Machine-learning estimates, not calculations

## orthorhombic Zr2Se(010) on a hexagonal Zn(0001) substrate
ML-estimated r2SCAN+rVV10 results
W_sep: 2.13 J/m2

## tetragonal Ti2N(210) on a rhombohedral CaCN2(01-12) substrate
ML-estimated r2SCAN+rVV10 results
remark: this method failed a lab check: work of separation
W_sep: 1.2 J/m2

## orthorhombic TaNi3(001) on a hexagonal AgAlO2(11-20) substrate
ML-estimated r2SCAN+rVV10 results
remark: this method failed a lab check: work of separation
W_sep: 1.83 J/m2

## cubic Li(100) on an orthorhombic RuGa2(010) substrate
ML-estimated r2SCAN+rVV10 results
remark: this method failed a lab check: work of separation
W_sep: 2.37 J/m2

## Fm-3m Co2MnAl(111) on Fm-3m Pt(111)
ML-estimated r2SCAN+rVV10 results
W_sep: 4.99 J/m2

## hexagonal Ti3AlC2(0001) on an orthorhombic CsS(010) substrate
ML-estimated r2SCAN+rVV10 results
remark: this method failed a lab check: work of separation
W_sep: 1.71 J/m2

## hexagonal Ta2GaC(0001) on a rhombohedral MgPSe3(0001) substrate
ML-estimated r2SCAN+rVV10 results
remark: this method failed a lab check: work of separation
W_sep: 3.61 J/m2

## tetragonal V3B2(201) on a rhombohedral SrCN2(01-12) substrate
ML-estimated r2SCAN+rVV10 results
remark: this method failed a lab check: work of separation
W_sep: 1.26 J/m2